Surrogate-model predictions

[surrogate r²SCAN+rVV10] CuS(0001) on a Ru7B3(0001) substrate: work of separation per unit area = 3.25 J/m2
[surrogate r²SCAN+rVV10] Pnma ZrPtGe(001) on I4/mmm TaNi2(110): work of separation per unit area = 4.05 J/m2
[surrogate r²SCAN+rVV10] YGe(010) on a RbPrSe2(0001) substrate (remark: this method failed a lab check: work of separation): work of separation per unit area = 0.42 J/m2
[surrogate r²SCAN+rVV10] MoC(10-10) on a TaO2(110) substrate: work of separation per unit area = 2.5 J/m2